Estimates for ideal, clean interfaces

Pm-3m RuAl(111)/P6/mmm YGa$_2$(10-11) junction by ML-predicted r2SCAN+rVV10 => ideal work of separation (W$_{sep}$) 3.8 J m⁻²
Cmcm HfSi$_2$(001)/Pnma Pt$_3$Ge$_2$(101) junction by ML-predicted r2SCAN+rVV10 => ideal work of separation (W$_{sep}$) 2.7 J m⁻²
Rb2PtCl6 (111)/Ge (111) interface by ML-predicted r2SCAN+rVV10 => ideal work of separation (W$_{sep}$) 0.6 J m⁻²
F-43m ScNiSb(100)/F-43m GaN(100) junction by ML-predicted r2SCAN+rVV10 => ideal work of separation (W$_{sep}$) 3.4 J m⁻²